Compound  Symmetry  Theory  Product of resistivity and electron mean free path along the least favourable axis [×10⁻¹⁶ Ω m²]
HfRh4Zn2Ge  P4/mmm  ML-r²SCAN  30.1
Pt9ZnAl17  I-4m2  ML-r²SCAN  15.6
Y$_{2}$CoRu$_{3}$Zr$_{4}$  P$\bar{4}$m2, no. 115  ML-r²SCAN  26.0
ordered Cu$_{7}$Ga$_{0.5}$Al$_{0.5}$  Amm2, no. 38  ML-r²SCAN  10.0
Ca2RuIr3Sn4  Cm  ML-r²SCAN  43.6
Cu$_{2}$BGa  Pmmn, no. 59  ML-r²SCAN  18.7
TaFeZn  P$\bar{6}$2m, no. 189  ML-r²SCAN  34.5
NbVNSi$_{2}$  P3m1, no. 156  ML-r2SCAN+rVV10  29.3
MnAl$_{3}$C$_{3}$  R3m, no. 160  ML-r²SCAN  166
Co$_{2}$ZnGa  P4/mmm, no. 123  ML-r²SCAN  18.0
LaAlSn  P63/mmc  ML-r²SCAN  74
Ti2Co12P7  C2/m  ML-r²SCAN  67
AgNb$_{2}$Se$_{4}$  Pm, no. 6  ML-r2SCAN+rVV10  149
YTh$_{2}$Co$_{9}$  R$\bar{3}$m, no. 166  ML-r²SCAN  23.6
La$_{2}$Pt$_{4}$AuGe$_{3}$  P$\bar{4}$m2, no. 115  ML-r²SCAN  37.6
NiZnSe$_{2}$  R$\bar{3}$m, no. 166  ML-r2SCAN+rVV10  56